* CaCd2Sb2 [P63/mmc]: ML-r²SCAN and r²SCAN+rVV10 static εr 23